{"formula": "MgZrO₂S", "sg": "#59", "xc": "ML-r²SCAN", "estimated V(dE_g/dV) [eV]": -1.1}
{"formula": "Hf₂MnFeO₆", "sg": "#14", "xc": "ML-r2SCAN+U", "estimated V(dE_g/dV) [eV]": 3.4}
{"formula": "CsScCaSe3", "sg": "I-4", "xc": "ML-r2SCAN+rVV10", "estimated V(dE_g/dV) [eV]": 1.3}
{"formula": "Na3ZrF7", "sg": "P4/mbm", "xc": "ML-r2SCAN+U", "estimated V(dE_g/dV) [eV]": -0.3}
{"formula": "tetragonal perovskite KMnF₃", "sg": "#140", "xc": "ML-r2SCAN+U", "estimated V(dE_g/dV) [eV]": 0.0}
{"formula": "Cs₂NaScF₆", "sg": "#139", "xc": "ML-r2SCAN+U", "estimated V(dE_g/dV) [eV]": -1.5}
{"formula": "SrGaAsPbSe₅", "sg": "#2", "xc": "ML-r2SCAN+rVV10", "estimated V(dE_g/dV) [eV]": 1.6}
{"formula": "SrNd₂FeMo₃S₁₁", "sg": "#15", "xc": "ML-r²SCAN", "remark": "4f levels left out", "estimated V(dE_g/dV) [eV]": 0.9}
{"formula": "SnCuPdSe₃", "sg": "#19", "xc": "ML-r²SCAN", "estimated V(dE_g/dV) [eV]": -0.1}
{"formula": "Cr₃Cd₂In₃HgS₁₂", "sg": "#74", "xc": "ML-r²SCAN", "estimated V(dE_g/dV) [eV]": -1.1}
{"formula": "Sn₁₀H₁₄Cd₂Cl₄CuN₄O₈", "sg": "#2", "xc": "ML-r2SCAN+rVV10", "estimated V(dE_g/dV) [eV]": 1.1}
{"formula": "La₄Mg₆InN₉", "sg": "#195", "xc": "ML-r²SCAN", "estimated V(dE_g/dV) [eV]": -1.5}
{"formula": "Na2HfGeTeSeO9", "sg": "Pmmn", "xc": "ML-r²SCAN", "estimated V(dE_g/dV) [eV]": -0.8}
{"formula": "Ca₁₀(PO₄)₆S", "sg": "#147", "xc": "ML-r²SCAN", "estimated V(dE_g/dV) [eV]": -3.2}
{"formula": "Ca₄SbNS", "sg": "#63", "xc": "ML-r2SCAN+rVV10", "estimated V(dE_g/dV) [eV]": 2.2}
{"formula": "Ni₂Mn₃Ti(AsO₄)₆", "sg": "#1", "xc": "ML-r2SCAN+U", "estimated V(dE_g/dV) [eV]": 0.0}
{"formula": "Cu₂SiWO₆", "sg": "#12", "xc": "ML-r2SCAN+U", "estimated V(dE_g/dV) [eV]": 0.5}
{"formula": "RbPbAuO₄", "sg": "#74", "xc": "ML-r²SCAN", "estimated V(dE_g/dV) [eV]": -2.6}
{"formula": "ZnGeSb₂", "sg": "#122", "xc": "ML-r2SCAN+rVV10", "estimated V(dE_g/dV) [eV]": -5.5}
{"formula": "K₂LiAg₂AuF₁₆", "sg": "#9", "xc": "ML-r²SCAN", "estimated V(dE_g/dV) [eV]": 0.6}
{"formula": "Mg₂Sn₂Sb₃P", "sg": "#5", "xc": "ML-r2SCAN+rVV10", "estimated V(dE_g/dV) [eV]": -4.4}
{"formula": "Li6Ta3Ga2O13", "sg": "P1", "xc": "ML-r²SCAN", "estimated V(dE_g/dV) [eV]": 1.3}
{"formula": "Ca2FeF7", "sg": "P21/c", "xc": "ML-r2SCAN+U", "estimated V(dE_g/dV) [eV]": 0.0}
{"formula": "InOCl", "sg": "#59", "xc": "ML-r2SCAN+rVV10", "estimated V(dE_g/dV) [eV]": -0.3}
{"formula": "Hg₃ZnTe₄", "sg": "#121", "xc": "ML-r2SCAN+rVV10", "estimated V(dE_g/dV) [eV]": -3.1}
{"formula": "SrMgSnO₄", "sg": "#26", "xc": "ML-r²SCAN", "estimated V(dE_g/dV) [eV]": -6.2}
{"formula": "Sr₄Na₄O₁₁", "sg": "#5", "xc": "ML-r2SCAN+U", "estimated V(dE_g/dV) [eV]": -2.3}
{"formula": "Ho₂TeO₆", "sg": "#19", "xc": "ML-r²SCAN", "remark": "4f levels left out", "estimated V(dE_g/dV) [eV]": -6.1}
{"formula": "Gd₂SeO₆", "sg": "#19", "xc": "ML-r²SCAN", "estimated V(dE_g/dV) [eV]": -4.5}
{"formula": "Tb3ThGaCoS9", "sg": "Cc", "xc": "ML-r2SCAN+rVV10", "remark": "4f levels left out", "estimated V(dE_g/dV) [eV]": 2.1}
{"formula": "RuY₂F₄", "sg": "#139", "xc": "ML-r2SCAN+U", "estimated V(dE_g/dV) [eV]": -0.1}
{"formula": "Ba2HoCl7", "sg": "P21/c", "xc": "ML-r²SCAN", "remark": "4f levels left out", "estimated V(dE_g/dV) [eV]": 0.5}